{"compound": "FeZnLa2O6", "space_group": "P-1", "method": "ML-r2SCAN+U shifted to the HSE06 gap", "refractive index at 589 nm": 2.6}
{"compound": "SiCrSO6", "space_group": "P-31c", "system": "neutral S vacancy, S-rich", "method": "ML-r2SCAN+U", "unrelaxed formation energy [eV]": 11}
{"compound": "Cu6Mn3Ti6Te4S16", "space_group": "R-3m", "method": "ML-r2SCAN", "highest phonon frequency [cm-1]": 397}
{"compound": "Ag2Ni8Zn4ZrCa4", "space_group": "Pm", "method": "ML-r2SCAN", "reflectance (650 nm) [%]": 61}
{"compound": "Al6Co", "space_group": "Cmcm", "method": "ML-r2SCAN", "unscreened plasma energy of free electrons [eV]": 4.9}
{"compound": "amorphous P38Si29Bi21Al12 oxide", "method": "ML-r2SCAN+rVV10", "remark": "a learned potential made the glass", "mean coordination of the cations": 4.3}
{"compound": "Ca2BiTaO6", "space_group": "P21", "method": "ML-r2SCAN", "largest longitudinal d [pC/N]": 9}
{"compound": "CaZnSeS", "space_group": "R3m", "system": "Ca vacancy, in the growth that favours it most", "method": "ML-r2SCAN with HSE06 band edges", "remark": "further charges may be stable", "formation energy with Fermi level at valence band top (charge +2) [eV]": 1.0}
{"compound": "Ba4CsFr3As4S16", "space_group": "P-1", "system": "at 300 K", "method": "ML-r2SCAN+rVV10", "lattice thermal conductivity (c) [W/(m K)]": 0.4}
{"compound": "Cs2ZrO6", "space_group": "Immm", "method": "ML-r2SCAN", "predicted least direct gap [eV]": 3.5}
{"compound": "CuLaBaH4O", "space_group": "Ama2", "method": "ML-r2SCAN", "elastic constant (C12) [GPa]": 37}
{"compound": "CdMg2Se3", "space_group": "Cc", "system": "N substituting for Se, in the growth that favours it most", "method": "ML-r2SCAN+rVV10 with HSE06 band edges", "remark": "further charges may be stable", "formation energy with Fermi level at valence band top (charge 0) [eV]": 3.1}